Values estimated by a neural network

We ran ML-r2SCAN+rVV10 with HSE06 band edges on W (111)/1L-BiOI (remark: this method failed a lab check) and found that its electron barrier is -0.68 eV.

When Li5Al3In2Ni10Se20 in P-1 is calculated with ML-HSE06, the predicted band gap is 1.39 eV.

When Ru3Zn in Pbcm, no. 57 is calculated with ML-r2SCAN, quasi-harmonic to first order, the mean linear thermal expansion at 300 K by r2SCAN is 8.8 10⁻⁶/K.

When KV3Hf2O9 in P4/m is calculated with ML-r2SCAN+U, the predicted band gap is 0.80 eV.